Properties predicted by machine learning

Q: What does ML-r²SCAN+rVV10 give for Cu(111) deposited on Y-terminated YB₂(112̄1) (aluminium diboride type) (remark: this method failed a lab check)?
A: The work of separation W_sep is 2.49 J m⁻².

Q: What does ML-r²SCAN+rVV10 give for Au(001) deposited on LaOBr(001) (matlockite type) (remark: this method failed a lab check)?
A: The work of separation W_sep is 0.40 J m⁻².

Task: estimate the ML-r²SCAN+rVV10 result for Ru(0001) deposited on V₂C(111) (ζ-Fe2N type) (remark: this method failed a lab check).
Answer: work of separation W_sep 4.46 J m⁻²

Task: estimate the ML-r²SCAN+rVV10 result for W(110) deposited on CoSi₂(110) (fluorite type) (remark: this method failed a lab check).
Answer: work of separation W_sep 4.88 J m⁻²